Estimated by a model fitted to DFT

beta-Ga2O3 (C2/m), interstitial Cr next to interstitial K
functional: surrogate HSE06 hybrid DFT
remark: shallow levels aren't counted
charge-state transition level (2+/3+) referenced to the VBM: 2.44 eV

monoclinic hafnia, selenium–oxygen defect pair (Se_O–O_i)
functional: ML-estimated HSE06 hybrid DFT
remark: shallow levels aren't counted
charge-state transition level (0/2+) referenced to the VBM: 2.4 eV

HfZrO4 (Pc), W on Hf's site next to interstitial N, an ordered alloy
functional: estimated HSE06 hybrid DFT
remark: shallow levels aren't counted
charge-state transition level (1−/0) referenced to the VBM: 3.92 eV

carbon (Fd-3m), nitrogen–silicon defect pair (N_C–Si_C)
functional: ML-predicted HSE06 hybrid DFT
remark: shallow levels aren't counted
charge-state transition level (1−/0) referenced to the VBM: 4.3 eV

β-silicon nitride (P6_3/m), niobium–hydrogen defect pair (Nb_Si–H_i)
functional: ML-HSE06 hybrid DFT
remark: shallow levels aren't counted
charge-state transition level (1−/0) referenced to the VBM: 4.08 eV

m-zirconium dioxide, calcium–tellurium defect pair (Ca_Zr–Te_O)
functional: estimated HSE06 hybrid DFT
remark: shallow levels aren't counted
charge-state transition level (4+/6+) referenced to the VBM: 0.34 eV

3C-silicon carbide, phosphorus–nitrogen defect pair (P_Si–N_i)
functional: ML-predicted HSE06 hybrid DFT
remark: shallow levels aren't counted
charge-state transition level (0/1+) referenced to the VBM: 1.21 eV

c-silicon, lithium–silicon defect pair (Li_i–Si_i)
functional: ML-HSE06 hybrid DFT
remark: shallow levels aren't counted
charge-state transition level (0/1+) referenced to the VBM: 0.6 eV